Values estimated by a neural network for possibly hypothetical materials.

monolayer SnS2 on a Cd(0001) electrode
functional: ML-r²SCAN+rVV10 with HSE06 band edges
remark: this method failed a lab check
electron barrier: 0.1 eV

CaPdIn4 (Cmcm, orthorhombic)
functional: ML-r²SCAN
phonon-limited resistivity at 300 K: 16 μΩ cm

Sc6AgMo(30-31) surface (P-6m2, hexagonal)
functional: ML-r²SCAN
surface energy: 1.3 J/m2

amorphous Ge–Si–Se (9 at.% Ge, 7 at.% Si and 84 at.% Se)
functional: ML-r²SCAN+D3
remark: a learned potential made the glass
formation energy: -0.1 eV/atom

Ti2NbMo (F-43m)
functional: ML-r²SCAN
plasma frequency: 6.1 eV

Sr2GaMn2FeO9 (Pnma)
functional: ML-r²SCAN+U
bulk modulus: 173 GPa

nickel stannate (NiSnO3) (R-3, rhombohedral), Ni diffusing interstitially, ion charge: 2, path: the easiest
functional: ML-r²SCAN+U on a learned potential's paths
migration barrier: 2.3 eV

Mn2VSbO6 (P2_1/c, monoclinic)
functional: ML-r²SCAN+U and HSE06
electronic permittivity: 4.5